A fitted model's guesses for real and hypothetical materials (not simulated directly).

When Na₃In₃RuO₈ [R3̄m, No. 166] is calculated with ML-r²SCAN, the effective mass (holes) is 5 m_e.